crystal	method	remark	work of separation per unit area [J/m²]
zinc monoarsenide (010)/rhombohedral indium monoselenide (0001) stack	ML-r2SCAN+rVV10	this method failed a lab check	0.22
lanthanum oxychloride (001)/KErTe2(0001) stack	ML-r2SCAN+rVV10	this method failed a lab check	0.16